Estimated by a model fitted to DFT

NaHoS₂(10-14)/praseodymium scandate (001); ML-r2SCAN+rVV10; work of separation: 1.12 J/m²